Output of a DFT surrogate for known or invented materials (not calculations)

ML-r2SCAN+rVV10 run on hexagonal TaS2 (0001)/cubic InP (100) stack, fit 2 finished: interface dipole = 1.01 eV
ML-r2SCAN+rVV10 run on rock-salt LiF (100)/6H SiC (0001)B stack finished: interface dipole = -2.57 eV